Rough figures, taken from calculations and perturbed at random

cubic BAs in F-43m, Be on B's site next to Si on As's site; approximate DFT-HSE06; complex binding energy for neutral pair from neutral constituents (> 0 is attractive): -0.3 eV